# Predictions of a model fitted to DFT for possibly hypothetical materials (not first-principles results)

Ag3NbSe2S2 (space group Cmm2, No. 35), S-site C / ML-HSE06 (remark: further charges may be stable) / (0/-) defect level above the top of the valence band 1.13 eV
Ac2Si2O7 (space group C2/c), interstitial O / ML-HSE06 (remark: further charges may be stable) / (0/-) defect level above the top of the valence band 2.51 eV